Machine-learning estimates, not calculations

Within ML-predicted r2SCAN+rVV10, P213 PtAl(111) on Pbcn W2C(101) is found to have a work of separation of 4.46 J/m². Within ML-predicted r2SCAN+rVV10, CoSi(111) deposited on MgPSe<sub>3</sub>(0001) (remark: this method failed a lab check: work of separation) is found to have a work of separation of 1.66 J/m². I4/m Ti5Se4(110) on Pm-3m CoGa(110) was studied in ML-predicted r2SCAN+rVV10, where its work of separation equals 1.51 J/m². Within ML-predicted r2SCAN+rVV10, YB<sub>12</sub>(100) deposited on Ta(100) is found to have a work of separation of 5.51 J/m². Within ML-predicted r2SCAN+rVV10, Ni<sub>2</sub>Ge(100) deposited on V<sub>2</sub>C(110) is found to have a work of separation of 4.55 J/m². Within ML-predicted r2SCAN+rVV10, Na<sub>2</sub>O(111) deposited on CeO<sub>2</sub>(111) is found to have a work of separation of 0.92 J/m². MoP(10-11) deposited on Ta<sub>2</sub>C(10-10) was studied in ML-predicted r2SCAN+rVV10, where its work of separation equals 4.94 J/m². Within ML-predicted r2SCAN+rVV10, F-43m ScNiBi(110) on R-3m CuInO2(01-12) is found to have a work of separation of 1.89 J/m². Cu(111) deposited on SrCaSi(100) was studied in ML-predicted r2SCAN+rVV10 (remark: this method failed a lab check: work of separation), where its work of separation equals 1.35 J/m². ErAs(100) deposited on AlInAs<sub>2</sub>(100) [zincblende (110)] was studied in ML-predicted r2SCAN+rVV10 (remark: this method failed a lab check: work of separation), where its work of separation equals 0.95 J/m². Within ML-predicted r2SCAN+rVV10, Cd(0001) deposited on fcc Co(100) is found to have a work of separation of 2.39 J/m². Fm-3m Ag(100) on Fm-3m Fe3Al(110) was studied in ML-predicted r2SCAN+rVV10, where its work of separation equals 2.78 J/m². MoN(10-10) deposited on IrSi(101) was studied in ML-predicted r2SCAN+rVV10, where its work of separation equals 2.93 J/m². Within ML-predicted r2SCAN+rVV10, IrO<sub>2</sub>(100) deposited on BaCeO<sub>3</sub>(001) (remark: this method failed a lab check: work of separation) is found to have a work of separation of 2.06 J/m². Within ML-predicted r2SCAN+rVV10, Im-3m Nb(100) on I-42d AgAlSe2(101) (remark: this method failed a lab check: work of separation) is found to have a work of separation of 2.64 J/m². P4/mmm CoPt(001) on I4/mcm Co2B(110) was studied in ML-predicted r2SCAN+rVV10, where its work of separation equals 4.13 J/m². Within ML-predicted r2SCAN+rVV10, F-43m ZrCoBi(100) on Pnnm FeAs2(101) is found to have a work of separation of 2.83 J/m². Within ML-predicted r2SCAN+rVV10, the rock salt-type VC(110)/Zr(0001) interface (remark: this method has passed no lab check, and failed one on pairs that react) is found to have a work of separation of 5.7 J/m². CoAl(100) deposited on Ni<sub>2</sub>Si(101) was studied in ML-predicted r2SCAN+rVV10, where its work of separation equals 5.03 J/m². the B-terminated aluminium diboride-type HfB<sub>2</sub>(0001)/Rh(001) interface was studied in ML-predicted r2SCAN+rVV10 (remark: this method has passed no lab check, and failed one on pairs that react), where its work of separation equals 5.66 J/m². Within ML-predicted r2SCAN+rVV10, CoGa(110) deposited on Ni<sub>2</sub>Si(001) is found to have a work of separation of 3.14 J/m². P6322 Ni3N(10-11) on Pm-3m HfRu(110) was studied in ML-predicted r2SCAN+rVV10, where its work of separation equals 4.44 J/m². Within ML-predicted r2SCAN+rVV10, In(101) deposited on La<sub>4</sub>Ti<sub>3</sub>O<sub>12</sub>(0001) (remark: this method failed a lab check: work of separation) is found to have a work of separation of 0.67 J/m². Within ML-predicted r2SCAN+rVV10, TiSb<sub>2</sub>(110) deposited on Hf<sub>3</sub>AlN(001) is found to have a work of separation of 2.29 J/m². Within ML-predicted r2SCAN+rVV10, Fm-3m Ac(100) on Pm-3m Sc3InN(100) is found to have a work of separation of 1.57 J/m². Within ML-predicted r2SCAN+rVV10, Na(110) on Sr2TiO4(001) (K2NiF4 structure) (remark: this method failed a lab check: a work of adhesion's change between two substrates) is found to have a work of separation of 0.5 J/m². P6222 NbGe2(0001) on Im-3m W(100) was studied in ML-predicted r2SCAN+rVV10, where its work of separation equals 4.66 J/m². Zr(0001) deposited on Ti<sub>2</sub>C(110) was studied in ML-predicted r2SCAN+rVV10, where its work of separation equals 4.35 J/m². Within ML-predicted r2SCAN+rVV10, WS<sub>2</sub>(0001) deposited on MgPdF<sub>6</sub>(0001) is found to have a work of separation of 0.37 J/m². Sr<sub>2</sub>SnS<sub>4</sub>(010) deposited on Ca<sub>2</sub>Si(001) was studied in ML-predicted r2SCAN+rVV10, where its work of separation equals 1.03 J/m². TiSi<sub>2</sub>(010) (Fddd) deposited on ScAlN<sub>2</sub>(100) [wurtzite (11-20)] was studied in ML-predicted r2SCAN+rVV10 (remark: this method failed a lab check: work of separation), where its work of separation equals 1.95 J/m². Within ML-predicted r2SCAN+rVV10, P-3m1 Zr5Te6(11-20) on Im-3m Li(110) is found to have a work of separation of 1.35 J/m².